{"formula": "BaPb/HfO2 stack", "xc": "ML-r²SCAN", "remark": "a learned potential made the glass; this method failed a lab check", "effective metal work function [eV]": 3.3}
{"formula": "V4Ti2C3S3", "sg": "C2/c, no. 15", "xc": "ML-r²SCAN", "plasma frequency ωp [eV]": 2.2}
{"formula": "InYHgBr6", "sg": "P-31c, no. 163", "xc": "ML-r2SCAN+rVV10", "effective mass of electrons [m0]": 0.9}
{"formula": "orthorhombic magnesium tin nitride", "case": "In incorporated on the Sn sublattice (In_Sn)", "xc": "ML-HSE", "remark": "further charges may be stable", "transition level ε(-/0) measured from the VBM [eV]": 0.5}
{"formula": "NiSb2 (110) [Pnnm]/RbH (110) [Fm-3m] junction, lattice match 2", "xc": "ML-r2SCAN+rVV10", "remark": "this method failed a lab check", "W_sep [J m⁻²]": 0.8}
{"formula": "Zr5SrO11", "sg": "P21/c, no. 14", "xc": "ML-r2SCANh", "remark": "without LO-TO splitting", "highest optical phonon frequency at Γ [cm^-1]": 790}
{"formula": "ScLa2Ba3Se6", "sg": "I4, no. 79", "xc": "ML-r²SCAN", "compression modulus [GPa]": 52}
{"formula": "monolayer ZrS3 on an Ag (111) electrode", "xc": "ML-r2SCAN+rVV10", "work of adhesion W_adh for rigid separation [J m⁻²]": 0.7}
{"formula": "film of Ca2N on InAlAs2 (001)", "xc": "ML-r2SCAN with HSE06 band edges", "remark": "this method failed a lab check", "n-type SBH [eV]": 0.3}
{"formula": "UBa2O5", "sg": "P21/c, no. 14", "xc": "ML-r²SCAN", "hole mass [m0]": 6}
{"formula": "Co3Sn3Te10RuS", "sg": "Pmm2, no. 25", "xc": "ML-r2SCAN+rVV10", "compression modulus [GPa]": 48}
{"formula": "Pb3V2Zr10O7", "sg": "Cmmm, no. 65", "case": "paired V-on-Zr and Zr-on-V antisites, charge: 0", "xc": "ML-r²SCAN", "defect formation energy E_form of a closely spaced antisite pair [eV]": 1.5}